Values estimated by a neural network for real and hypothetical materials:

With ML-r2SCAN+rVV10 with HSE06 band edges, we obtain for F-43m CdTe(110) on C2/c Y2GeO5(20-1) a band offset VBM(film) − VBM(substrate) of 2.60 eV.

With ML-r2SCAN+rVV10 with HSE06 band edges, we obtain for Fm-3m CaSe(100) on P63mc ZnO(11-20), fit 2 a band offset VBM(film) − VBM(substrate) of 1.35 eV.

With ML-r2SCAN+rVV10 with HSE06 band edges, we obtain for CaCN2(01-12) on top of Cu2HgSiTe4(110), fit 3 a band offset VBM(film) − VBM(substrate) of -1.31 eV.

Calculations on KI(100) on top of Bi2Te3(0001) with ML-r2SCAN+rVV10 with HSE06 band edges yield a band offset VBM(film) − VBM(substrate) of -0.80 eV.

Calculations on Ag2BaS2(10-11) on top of orthorhombic perovskite BaTiO3(100) with ML-r2SCAN+rVV10 with HSE06 band edges yield a band offset VBM(film) − VBM(substrate) of 2.26 eV.

With ML-r2SCAN+rVV10 with HSE06 band edges, we obtain for P21 Te2O5(100) on P6322 BaAl2O4(0001) a band offset VBM(film) − VBM(substrate) of -0.60 eV.

Calculations on Ga2AsP(100) [zincblende (110)] on top of GdNbO4(010) with ML-r2SCAN+rVV10 with HSE06 band edges (remark: 4f levels left out) yield a band offset VBM(film) − VBM(substrate) of 3.79 eV.

Calculations on Bi2GeO5(110) on top of CsPbCl3(100) with ML-r2SCAN+rVV10 with HSE06 band edges yield a band offset VBM(film) − VBM(substrate) of -2.34 eV.

With ML-r2SCAN+rVV10 with HSE06 band edges, we obtain for Fm-3m AgBr(100) on P-43m Cu3TaTe4(100) a band offset VBM(film) − VBM(substrate) of -0.40 eV.

Calculations on Ag2ZnSnS4(001) on top of Ag4SiO4(101) with ML-r2SCAN+rVV10 with HSE06 band edges yield a band offset VBM(film) − VBM(substrate) of 0.14 eV.

With ML-r2SCAN+rVV10 with HSE06 band edges, we obtain for ZrGeTe4(010) on top of Cu2ZnSnS4(001), fit 2 a band offset VBM(film) − VBM(substrate) of 0.40 eV.

Calculations on Pnma PbBr2(001) on P63/mmc WS2(0001) with ML-r2SCAN+rVV10 with HSE06 band edges yield a band offset VBM(film) − VBM(substrate) of -1.31 eV.

Calculations on SrMg2N2(10-11) on top of GdScO3(110) with ML-r2SCAN+rVV10 with HSE06 band edges (remark: 4f levels left out) yield a band offset VBM(film) − VBM(substrate) of 2.27 eV.

Calculations on BeTe(100) on top of Lu2O3(100) with ML-r2SCAN+rVV10 with HSE06 band edges yield a band offset VBM(film) − VBM(substrate) of 3.43 eV.

Calculations on Fm-3m PbF2(110) on Fm-3m GeTe(100) with ML-r2SCAN+rVV10 with HSE06 band edges yield a band offset VBM(film) − VBM(substrate) of -3.52 eV.

Calculations on Ga2AsP(001) [zincblende (100)] on top of AlInP2(100) [zincblende (110)] with ML-r2SCAN+rVV10 with HSE06 band edges yield a band offset VBM(film) − VBM(substrate) of 0.40 eV.

Calculations on Cu2HgSiTe4(001) on top of cubic ZrO2(110) with ML-r2SCAN+rVV10 with HSE06 band edges yield a band offset VBM(film) − VBM(substrate) of 2.71 eV.

With ML-r2SCAN+rVV10 with HSE06 band edges, we obtain for R-3m RbDyS2(10-14) on P21/m TiS3(10-1), fit 2 (remark: 4f levels left out) a band offset VBM(film) − VBM(substrate) of -0.16 eV.

Calculations on Gd2Ti2O7(100) on top of GeAsSe(001) with ML-r2SCAN+rVV10 with HSE06 band edges (remark: 4f levels left out) yield a band offset VBM(film) − VBM(substrate) of -1.14 eV.

Calculations on Na2Se(111) on top of SrCO3(101) with ML-r2SCAN+rVV10 with HSE06 band edges yield a band offset VBM(film) − VBM(substrate) of 2.32 eV.

With ML-r2SCAN+rVV10 with HSE06 band edges, we obtain for Fm-3m SrF2(110) on Pnnm InS(010) a band offset VBM(film) − VBM(substrate) of -4.08 eV.

With ML-r2SCAN+rVV10 with HSE06 band edges, we obtain for Fm-3m Rb2O(110) on Pnma GdScO3(100) (remark: 4f levels left out) a band offset VBM(film) − VBM(substrate) of 1.75 eV.

Calculations on ZnSiO3(010) on top of KO(011) [Immm] with ML-r2SCAN+rVV10 with HSE06 band edges yield a band offset VBM(film) − VBM(substrate) of -3.58 eV.

Calculations on OsAl2(001) on top of t-ZrO2(001) with ML-r2SCAN+rVV10 with HSE06 band edges yield a band offset VBM(film) − VBM(substrate) of 4.05 eV.